Estimates from a network trained on simulations for real and hypothetical materials (not calculations).

According to an ML model of a dielectric-dependent hybrid + spin-orbit coupling, the junction between β-AlGaO3 and β-Al0.5In0.25Ga1.25O3 on a (001) β-Al0.25Ga1.75O3 substrate (remark: this method failed a lab check) has a valence-band edge of β-AlGaO3 above that of β-Al0.5In0.25Ga1.25O3 of -0.18 eV. According to an ML model of a dielectric-dependent hybrid + spin-orbit coupling, the junction between KTaO3 and NaSbO3 on a (001) BiAl0.25Sc0.75O3 substrate (remark: this method failed a lab check) has a valence-band edge of KTaO3 above that of NaSbO3 of 0.49 eV. At the ML-r2SCAN level, a MoGa7(110) slab (Im-3m, no. 229) shows a surface energy γ of 1.10 J/m². According to ML-r2SCAN, Ta3VCu6P2O21 (P-1, no. 2) (remark: without LO-TO splitting) has a highest Γ-point phonon frequency of 1081 cm-1.